Estimated by a model fitted to DFT

| compound | space group | system | method | remark | result |
|---|---|---|---|---|---|
| cubic Ge | Fd$\bar{3}$m | V$_{\mathrm{Ge}}$-mediated Sb$_{\mathrm{Ge}}$ diffusion, diamond-cubic, -1 charge state | surrogate r2SCAN | - | migration barrier 0.96 eV |
| beta-Ga$_{2}$O$_{3}$ | C2/m | Ca-Na pair (Ca$_{\mathrm{Ga}}$–Na$_{\mathrm{Ga}}$) | surrogate HSE06 | - | complex binding energy (isolated defects minus complex) for neutral pair from neutral constituents 1.07 eV |
| tetragonal ZrO$_{2}$ | P4$_{2}$/nmc | V$_{\mathrm{O}}$-mediated N$_{\mathrm{O}}$ diffusion, tetragonal, -1 charge state | surrogate HSE06 | - | migration barrier 3.33 eV |
| diamond cubic Si | - | P-Co pair (P$_{\mathrm{Si}}$–Co$_{\mathrm{i}}$) | estimated HSE06 | shallow levels aren't counted | ε(+1/0) − E$_{v}$ 0.85 eV |
| hexagonal BN | - | Mn-O pair (Mn$_{\mathrm{B}}$–O$_{\mathrm{i}}$) | estimated HSE06 | shallow levels aren't counted | ε(+2/+1) − E$_{v}$ 0.08 eV |
| 4H-SiC | - | B-Cl pair (B$_{\mathrm{Si}}$–Cl$_{\mathrm{Si}}$) | ML-HSE06 | - | complex binding energy (isolated defects minus complex) for B$_{\mathrm{Si}}$ (q = -1) + Cl$_{\mathrm{Si}}$ (q = -1) -> (B$_{\mathrm{Si}}$–Cl$_{\mathrm{Si}}$) (q = -2) 0.08 eV |
| hexagonal La2O3 | P-3m1 | Ca on La's site next to F on O's site | estimated HSE06 | shallow levels aren't counted | E$_{c}$ − ε(+1/0) 4.77 eV |
| theta-Al2O3 | C2/m | N on O's site next to interstitial Cl | ML-HSE06 | shallow levels aren't counted | ε(+1/0) − E$_{v}$ 1.94 eV |
| monoclinic HfO2 | P21/c | C on O's site next to interstitial vanadium (V, which isn't a vacancy) | ML-HSE06 | shallow levels aren't counted | ε(+8/+7) − E$_{v}$ 1.55 eV |
| wurtzite AlN | - | B-Mn pair (B$_{\mathrm{Al}}$–Mn$_{\mathrm{i}}$) | ML-HSE06 | shallow levels aren't counted | ε(+1/0) − E$_{v}$ 3.58 eV |
| hexagonal WS$_{2}$ | P6$_{3}$/mmc | As$_{\mathrm{i}}$ migration, bulk 2H, +1 charge state | surrogate r2SCAN | - | migration barrier 0.92 eV |
| B4 ZnO | - | Ag-K pair (Ag$_{\mathrm{Zn}}$–K$_{\mathrm{i}}$) | surrogate HSE06 | - | complex binding energy (isolated defects minus complex) for Fermi level at the valence band maximum 0.06 eV |
| rutile (TiO$_{2}$) | - | C-vacancy pair (C$_{\mathrm{O}}$–V$_{\mathrm{O}}$) | ML-HSE06 | - | complex binding energy (isolated defects minus complex) for C$_{\mathrm{O}}$ (q = 0) + V$_{\mathrm{O}}$ (q = +2) -> (C$_{\mathrm{O}}$–V$_{\mathrm{O}}$) (q = +2) 0.58 eV |
| 2H-MoS$_{2}$ | P6$_{3}$/mmc | Y-H pair (Y$_{\mathrm{Mo}}$–H$_{\mathrm{i}}$) | ML-estimated HSE06 | - | complex binding energy (isolated defects minus complex) for Y$_{\mathrm{Mo}}$ (q = -2) + H$_{\mathrm{i}}$ (q = +1) -> (Y$_{\mathrm{Mo}}$–H$_{\mathrm{i}}$) (q = -1) 1.26 eV |
| HfZrO4 | Pc | P on Zr's site next to Si on Hf's site, an ordered alloy | ML-HSE06 | shallow levels aren't counted | ε(+3/+2) − E$_{v}$ 0.44 eV |
| wurtzite GaN | - | Be-Y pair (Be$_{\mathrm{Ga}}$–Y$_{\mathrm{Ga}}$) | ML-HSE06 | - | complex binding energy (isolated defects minus complex) for Fermi level at the valence band maximum 0.36 eV |
| cubic InP | F$\bar{4}$3m | As-Cd pair (As$_{\mathrm{In}}$–Cd$_{\mathrm{In}}$) | ML-predicted HSE06 | - | complex binding energy (isolated defects minus complex) for Fermi level in the middle of the gap 0.6 eV |
| cubic CdTe | - | Hf-Na pair (Hf$_{\mathrm{Cd}}$–Na$_{\mathrm{Cd}}$) | ML-HSE06 | - | complex binding energy (isolated defects minus complex) for Fermi level at the conduction band minimum 0.56 eV |
| cubic Y$_{2}$O$_{3}$ | - | Ca-Be pair (Ca$_{\mathrm{Y}}$–Be$_{\mathrm{i}}$) | surrogate HSE06 | - | complex binding energy (isolated defects minus complex) for neutral pair from neutral constituents 3.67 eV |
| rutile SnO$_{2}$ | P4$_{2}$/mnm | C-Sb pair (C$_{\mathrm{O}}$–Sb$_{\mathrm{Sn}}$) | surrogate HSE06 | - | complex binding energy (isolated defects minus complex) for C$_{\mathrm{O}}$ (q = +2) + Sb$_{\mathrm{Sn}}$ (q = +1) -> (C$_{\mathrm{O}}$–Sb$_{\mathrm{Sn}}$) (q = +3) -0.41 eV |
| 2H-WSe$_{2}$ | P6$_{3}$/mmc | P-Si pair (P$_{\mathrm{Se}}$–Si$_{\mathrm{W}}$) | ML-HSE06 | shallow levels aren't counted | E$_{c}$ − ε(-2/-3) 0.08 eV |
| α-quartz SiO$_{2}$ | - | Nb-S pair (Nb$_{\mathrm{Si}}$–S$_{\mathrm{O}}$) | ML-HSE06 | shallow levels aren't counted | ε(+2/+1) − E$_{v}$ 0.59 eV |
| cubic GaP | F$\bar{4}$3m | V$_{\mathrm{Ga}}$-mediated Sr$_{\mathrm{Ga}}$ diffusion, zinc-blende, -4 charge state | ML-r2SCAN | - | migration barrier 2.43 eV |
| zinc-blende GaSb | F$\bar{4}$3m | Na-Na pair (Na$_{\mathrm{Ga}}$–Na$_{\mathrm{Ga}}$) | ML-predicted HSE06 | shallow levels aren't counted | E$_{c}$ − ε(-3/-4) 0.01 eV |